Estimated by a model fitted to DFT

CdTe(100) on KHgF$_3$(100)
functional: surrogate r²SCAN+rVV10
ideal work of separation: 1.17 J/m^2

4H SiC(0001)B on InSe(0001) [P6$_3$/mmc]
functional: surrogate r²SCAN+rVV10
ideal work of separation: 0.51 J/m^2

HoHg(100) on K(100)
functional: surrogate r²SCAN+rVV10
ideal work of separation: 0.98 J/m^2

cubic TaN(100) on Ni$_2$In$_3$(01$\bar{1}$1)
functional: surrogate r²SCAN+rVV10
ideal work of separation: 1.74 J/m^2